Y6Al3Zn [P21/m, no. 11] by ML-r2SCAN → formation energy -0.3 eV per atom
Mo5Si3 deposited on InGaP2 (001) by ML-r²SCAN with HSE06 band edges (remark: this method failed a lab check) → φ_Bn 0.8 eV
a-Te-Sb-As-Ge (27 at.% Sb, 25 at.% As and 3 at.% Ge, balance Te) by ML-r²SCAN with HSE06's shift (remark: a learned potential made the glass; this method failed a lab check) → predicted Tauc bandgap E_g 0.6 eV
ZrMnSiN [C2/m], (31-1) surface by ML-r2SCAN → vacuum work function 3.8 eV
Er2BeAl2Ge7 [P63/mmc, no. 194] by ML-r2SCAN → intrinsic resistivity at 300 K 37 μΩ·cm
a-Ca-W-Si-O (cation ratio Ca:W:Si = 81:12:7) by ML-r²SCAN with HSE06's shift (remark: a learned potential made the glass; this method failed a lab check) → predicted Tauc bandgap E_g 4.5 eV
NbF4 in bilayer form by ML-r²SCAN+rVV10 (remark: this method failed a lab check) → ideal work of separation 0.43 J m-2
HfMoN2 [P63/mmc, no. 194] by ML-r2SCAN → formation energy -1.0 eV per atom
interface between RuAl (110) and lithium niobate-structured LiTaO3 (10−10) by ML-r²SCAN+rVV10 with HSE06 band edges → φ_Bn 1.4 eV
K3LiFeH6 [R-3c], (10-10) surface by ML-r²SCAN+rVV10 → E_vac − E_VBM 2.1 eV
thallium in silver at 700 K by ML-r2SCAN → ΔG_seg (bulk → GB) -0.2 eV
MgZn7In8P8S8 [P1, no. 1], (111) surface by ML-r2SCAN → surface energy γ 0.7 J m-2
LuNb4C4 [I4/m, no. 87], (001) surface by ML-r²SCAN+rVV10 → vacuum work function 3.7 eV
InAs0.375P0.625/Al0.75Ga0.25As0.1875Sb0.8125 on InP(001) by ML-HSE06 with spin–orbit coupling (remark: this method failed a lab check) → valence band discontinuity ΔE_v (positive if higher in the first layer) -0.6 eV
CoSi2Bi [P21/m, no. 11] by ML-r²SCAN+rVV10 → bulk modulus 90 GPa
Si4IrPt5 [Pmma, no. 51] by ML-r2SCAN → predicted VBM–CBM gap 0.0 eV
CsAgS [R-3m, no. 166] by ML-r²SCAN+D4 → predicted VBM–CBM gap 2.0 eV
Be2Si3O8 [R32] by ML-r²SCANh → high-frequency relative permittivity 2.4
a-Hf-Ti-O (cation ratio Hf:Ti = 69:31) by ML-r²SCAN with HSE06's shift (remark: a learned potential made the glass; this method failed a lab check) → predicted Tauc bandgap E_g 4.3 eV
amorphous Sb37Se10S53 by ML-r²SCAN+D3 (remark: a learned potential made the glass) → predicted E_g (without band tails) 1.7 eV
largely disordered Tl3Zr/a-ZrO2 interface, interfacial oxygen 7 nm⁻² by ML-r2SCAN (remark: a learned potential made the glass) → unrelaxed work of separation 3.5 J m-2
Sn4As3 [Cm, no. 8] by ML-r²SCAN+rVV10 → formation energy -0.1 eV per atom
Sn3(PO4)2 [P21/c, no. 14], at T = 300 K by ML-r2SCAN → lattice thermal conductivity without isotope scattering 0.9 W/m·K
ZnAlTeSe [I212121, no. 24], (011) surface by ML-r2SCAN → surface energy γ 0.4 J m-2